# Output of a DFT surrogate for possibly hypothetical materials

[ML-r2SCAN] Ga1 Sn1 Zn4 in C2/c, #15: DOS(E_F) (with SOC) = 0.311 per eV per atom
[ML-r²SCAN+SOC] PbAuPO4 in P2/c: band gap E_g including spin-orbit coupling (r2SCAN) = 1.56 eV
[ML-r2SCAN] As1 C2 Cr4 Ge1 in P4mm, #99: CIELAB lightness L* = 77.3
[ML-r2SCAN] Mn1 Ni2 Sn1 in I4/mmm, #139: interband contribution to ε_2 at 5 eV = 8.48
[ML-r²SCAN+U] GaVO4 in Immm: Curie–Weiss temperature = -7 K
[ML-r2SCAN] CuNiS2 in P-4m2 (remark: probably metallic, and in good metals electrons carry most of the heat): minimum lattice thermal conductivity = 0.811 W/m·K
[ML-r2SCAN] Li6 Pd12 U1 in R-3, #148: spontaneous magnetization = 0.015 T
[ML-r²SCAN+rVV10] As2 O2 Te1 in P21/c, #14: largest gap in the phonon spectrum = 91 cm-1